A (1-11)-oriented surface of H18La14O12Se2Zn (P-1) (from the bulk band edges) was studied in ML-HSE, where its ionization energy equals 5.0 eV. Within ML-HSE, a (001)-oriented surface of AlAsIn2P2 (C2) (from the bulk band edges) is found to have an ionization energy of 5.2 eV. The (100) surface of BaZr2(SeO3)2Cl2 (P21) (from the bulk band edges) was studied in ML-HSE, where its ionization energy equals 7.3 eV. A (10-1)-oriented surface of AsMgNSr2 (P21/m) (from the bulk band edges) was studied in ML-r²SCAN, where its ionization energy equals 2.9 eV. The (101) surface of ZnAlCrS4 (Imma) (from the bulk band edges) was studied in ML-HSE, where its ionization energy equals 6.0 eV. Within ML-r²SCAN, a (001)-oriented surface of CrCuP2S7 (C2) (from the bulk band edges) is found to have an ionization energy of 5.9 eV. A (110)-oriented surface of AsInN4Zn2 (Pmn21) (from the bulk band edges) was studied in ML-HSE, where its ionization energy equals 6.0 eV. The (011) surface of Sc3SbO7 (C2221) (from the bulk band edges) was studied in ML-HSE, where its ionization energy equals 7.7 eV. A (131)-oriented surface of Ca3S6Y2 (C2/m) (from the bulk band edges) was studied in ML-HSE, where its ionization energy equals 5.6 eV. A (01-1)-oriented surface of MnMo5O36Y18 (P1) (from the bulk band edges) was studied in ML-r²SCAN+U, where its ionization energy equals 3.9 eV. Within ML-r²SCAN, a (110)-oriented surface of O8Se2TaY (Cmce) (from the bulk band edges) is found to have an ionization energy of 7.5 eV. Within ML-r²SCAN, a (01-11)-oriented surface of As2CsK2O8Sc (P-3m1) (from the bulk band edges) is found to have an ionization energy of 5.7 eV.